Estimated by a model fitted to DFT

We ran ML-r²SCAN+rVV10 on an AlTi4N3 (0001)/Ru5Si3 (100) stack and found that its work of separation is 5.37 J/m².
When an In (001)/La2O2Te (103) stack is calculated with ML-r²SCAN+rVV10 (remark: this method failed a lab check: work of separation), the work of separation is 0.63 J/m².
We ran ML-r²SCAN+rVV10 on Fe (110) deposited on B-terminated MgB2 (0001) (remark: this method has passed no lab check, and failed one on pairs that react) and found that its work of separation is 5.51 J/m².
We ran ML-r²SCAN+rVV10 on a Pd3Sn (100)/bcc W (100) stack and found that its work of separation is 4.67 J/m².
We ran ML-r²SCAN+rVV10 on a Mo3Ga (110)/NbGa3 (101) stack and found that its work of separation is 4.54 J/m².
When a HfN (100)/CuScO2 (10-10) stack is calculated with ML-r²SCAN+rVV10 (remark: this method failed a lab check: work of separation), the work of separation is 1.73 J/m².
We ran ML-r²SCAN+rVV10 on an IrO2 (101)/MgB2 (10-11) stack and found that its work of separation is 3.66 J/m².
We ran ML-r²SCAN+rVV10 on Pnma CaSnO3(010) on Fm-3m Na2O(110) and found that its work of separation is 2.03 J/m².
We ran ML-r²SCAN+rVV10 on an YZn (111)/Zr (0001) stack and found that its work of separation is 2.86 J/m².
When Pnma Fe3C(010) on P63/mmc Ti2AlN(0001) is calculated with ML-r²SCAN+rVV10, the work of separation is 4.92 J/m².
We ran ML-r²SCAN+rVV10 on a TiAl (101)/OsAs2 (010) stack (remark: this method failed a lab check: work of separation) and found that its work of separation is 2.88 J/m².
When a HfC (100)/MgAl2C2 (10-11) stack is calculated with ML-r²SCAN+rVV10 (remark: this method failed a lab check: work of separation), the work of separation is 2.38 J/m².